ML estimates for real and hypothetical materials.

monoclinic Li(C₅H₃O₂Cl₂)(Cl₃) (space group C2/c); ML-hybrid DFT (HSE06); predicted minimum direct band gap: 3.1 eV